Surrogate-model predictions for possibly hypothetical materials (not first-principles results)

Crystal, Space group, Theory, Mean electron mass [m_e]
Ba2Mn2As3PtO15, P-1, ML-r²SCAN+U, 8.2
Cu₂ZrSe₃, C2/m, "ML-r²SCAN, over all directions", 0.79